Estimated by a model fitted to DFT

## Ba3GeO(010)/TiO2(112) (I41/amd) interface
estimated r2SCAN+rVV10 results
work of separation (WoS): 1 J/m²

## PtS(101)/Y2Ti2O7(100) interface
estimated r2SCAN+rVV10 results
work of separation (WoS): 1.3 J/m²

## RuB2(001)/RbPrSe2(10-14) interface
estimated r2SCAN+rVV10 results
remark: this method failed a lab check: work of separation
work of separation (WoS): 1.6 J/m²

## Fd-3m ZrW2(110) on I4/mmm TiH2(112)
estimated r2SCAN+rVV10 results
work of separation (WoS): 4.45 J/m²

## Ba2Bi2O5(100)/Cu2CdSiS4(010) interface
estimated r2SCAN+rVV10 results
work of separation (WoS): 0.61 J/m²

## LaMg(100)/Na2Se(110) interface
estimated r2SCAN+rVV10 results
remark: this method failed a lab check: work of separation
work of separation (WoS): 0.7 J/m²

## Lu(10-11)/AlSb(110) interface
estimated r2SCAN+rVV10 results
remark: this method failed a lab check: work of separation
work of separation (WoS): 2.11 J/m²

## P42/nmc Nb4O5(100) on P-4m2 HgCdTe2(100) [zincblende (110)]
estimated r2SCAN+rVV10 results
remark: this method failed a lab check: work of separation
work of separation (WoS): 2.1 J/m²

## Cu6Sn5(001)/YMg(100) interface
estimated r2SCAN+rVV10 results
work of separation (WoS): 2.71 J/m²

## VIr3(100)/AlNbO4(20-1) interface
estimated r2SCAN+rVV10 results
remark: this method failed a lab check: work of separation
work of separation (WoS): 1.33 J/m²

## VN(100)/Cs(111) interface
estimated r2SCAN+rVV10 results
work of separation (WoS): 0.45 J/m²

## P-6m2 WC(10-11) on P63/mmc Ru(0001)
estimated r2SCAN+rVV10 results
work of separation (WoS): 4.92 J/m²

## Zr5Te6(11-20)/Sr3GeO(100) interface
estimated r2SCAN+rVV10 results
remark: this method failed a lab check: work of separation
work of separation (WoS): 1.07 J/m²

## Pm-3m BaMoO3(111) on P-6m2 WC(11-20)
estimated r2SCAN+rVV10 results
work of separation (WoS): 3.97 J/m²

## BaPd(010)/Ag(110) interface
estimated r2SCAN+rVV10 results
work of separation (WoS): 1.23 J/m²

## Fm-3m Ac(100) on P-3m1 CaMg2As2(10-11)
estimated r2SCAN+rVV10 results
remark: this method failed a lab check: work of separation
work of separation (WoS): 1.07 J/m²

## Al(111)/Sr4P2O(101) interface
estimated r2SCAN+rVV10 results
remark: this method failed a lab check: work of separation
work of separation (WoS): 1.07 J/m²

## Fm-3m Rh(111) on P21 Te2O5(001)
estimated r2SCAN+rVV10 results
remark: this method failed a lab check: work of separation
work of separation (WoS): 1.38 J/m²

## Pt(111) coating on Ta2Si(112)
estimated r2SCAN+rVV10 results
remark: this method has passed no lab check, and failed one on pairs that react
interfacial cleavage energy: 4.86 J/m²

## Cu6Sn5(100)/YbHg(110) interface
estimated r2SCAN+rVV10 results
work of separation (WoS): 2.03 J/m²

## Pb(001) on MgO(110) (rock salt structure)
estimated r2SCAN+rVV10 results
remark: this method failed a lab check: a work of adhesion's change between two substrates
interfacial cleavage energy: 0.79 J/m²

## P42/mnm MoO2(100) on P213 PdGa(110)
estimated r2SCAN+rVV10 results
work of separation (WoS): 1.15 J/m²

## Lu(0001)/AlB2(10-12) interface
estimated r2SCAN+rVV10 results
work of separation (WoS): 3.98 J/m²

## C2/c Pd5B2(100) on Fd-3m YPt2(110)
estimated r2SCAN+rVV10 results
work of separation (WoS): 3.15 J/m²